Estimated by a model fitted to DFT

ThTe(100) (Pm-3m)/SrCaSi(001) (Pnma) interface by ML-r²SCAN+rVV10 (remark: this method failed a lab check: work of separation) → interface separation energy 1.5 J/m2
TiN(100) (Fm-3m)/YB12(110) (Fm-3m) interface by ML-r²SCAN+rVV10 → interface separation energy 2 J/m2
Au(111) (Fm-3m)/CuAu(101) (P4/mmm) interface by ML-r²SCAN+rVV10 → interface separation energy 2.5 J/m2
CaTi2O4(001) (Cmcm)/Ta2Si(101) (I4/mcm) interface by ML-r²SCAN+rVV10 → interface separation energy 2.5 J/m2
Os(0001) on NiGe(210) (MnP structure) by ML-r²SCAN+rVV10 (remark: this method has passed no lab check, and failed one on pairs that react) → work of interfacial separation per unit area 3.4 J/m2
Al(111) (Fm-3m)/Lu2Sn2O7(110) (Fd-3m) interface by ML-r²SCAN+rVV10 (remark: this method failed a lab check: work of separation) → interface separation energy 1.5 J/m2
Hf2N2S(0001) (P-3m1)/CaSnO3(0001) (R-3) interface by ML-r²SCAN+rVV10 → interface separation energy 0.6 J/m2
Pm-3m Pd3Sn(111) on Fm-3m K2Se(111) by ML-r²SCAN+rVV10 (remark: this method failed a lab check: work of separation) → interface separation energy 0.7 J/m2